Estimated by a model fitted to DFT

ML-estimated DFT-r2SCAN run on WC-type tantalum nitride, diffusion of nitrogen-site chromium via nitrogen vacancies finished: migration barrier = 4.83 eV
estimated DFT-r2SCAN run on gallium antimonide (GaSb), diffusion of gallium-site germanium via gallium vacancies, net charge 0 finished: migration barrier = 1.55 eV
ML-estimated DFT-r2SCAN run on rutile tin dioxide, diffusion of tin-site beryllium via tin vacancies, net charge -6 finished: migration barrier = 1.89 eV
surrogate DFT-r2SCAN run on SnO in P4/nmm, Be migration by the interstitial mechanism, tetragonal, charge 0 finished: migration barrier = 0.84 eV
ML-estimated DFT-r2SCAN run on C in Fd-3m, Ag migration by the interstitial mechanism, diamond-cubic, charge 0 finished: migration barrier = 3.64 eV
estimated DFT-r2SCAN run on gallium arsenide (GaAs), diffusion of arsenic-site oxygen via arsenic vacancies, doubly positive finished: migration barrier = 2.56 eV
ML-estimated DFT-HSE06 run on silicon (Si), carbon interstitial migration, doubly negative finished: migration barrier = 0.74 eV
ML-DFT-r2SCAN run on ZnS in F-43m, Nb migration by the interstitial mechanism, zinc-blende, charge +3 finished: migration barrier = 1.37 eV